| Crystal | Functional | Remark | Work of separation W$_{sep}$ [J/m²] |
|---|---|---|---|
| F-43m BeSe(100) on I41/amd TiO2(112) | ML-r2SCAN+rVV10 | this method failed a lab check | 1.4 |
| hexagonal Co (0001)/rhombohedral Bi$_{2}$Te$_{2}$S (0001) junction | ML-r2SCAN+rVV10 | this method failed a lab check | 1.1 |
| trigonal MgBe$_{2}$N$_{2}$ (0001)/fcc Ag (100) junction, fit 2 | ML-r2SCAN+rVV10 | this method failed a lab check | 0.8 |
| hexagonal Cd (10-10)/orthorhombic Sr$_{3}$Sn$_{2}$O$_{7}$ (100) junction | ML-r2SCAN+rVV10 | this method failed a lab check | 0.7 |